A fitted model's guesses for known or invented materials (not simulated directly)

compound  space group  functional  predicted band gap [eV]
GaGe2Ru3  No. 123  ML-r2SCAN  0.00
Cd4Ga3Hf6Tl2  No. 12  ML-LDA  0.00